ML estimates for possibly hypothetical materials.

ML-LDA run on HfAuGa (F-43m) finished: predicted band gap = 0.6 eV
ML-HSE06 run on Ag₂HfF₆ (P-62m, no. 189) finished: predicted band gap = 4.5 eV